Rough figures, taken from calculations and perturbed at random

crystal & symmetry & system & functional & remark & result \\
\hline
zinc-blende GaP & - & Mg substituting for Ga paired with the P vacancy & approximate HSE06 & - & transition level for +2/0 relative to the VBM 0.01 eV \\
HfZrO4 & Pc & N on O's site next to Ta on Hf's site, an ordered alloy & approximate HSE06 & - & binding energy for N_O(+2) + Ta_Hf(+1) → N_O–Ta_Hf(+3) -0.04 eV \\
α-quartz SiO2 & P3221 & substitutional Mg on the Si site adjacent to interstitial Li & approximate HSE06 & - & transition level below conduction band (0/-1) 5.53 eV \\
β-Ga2O3 & C2/m & Zn occupying one Ga site and an empty Ga lattice site side by side & approximate HSE06 & Zn_Ga–v_Ga(-3) may not be converged; Zn_Ga–v_Ga can rearrange into a lower defect; the host may rearrange around v_Ga(-2); v_Ga can rearrange into a lower defect & energy lowering upon pairing, Zn_Ga(-1) + v_Ga(-2) → Zn_Ga–v_Ga(-3) -0.23 eV \\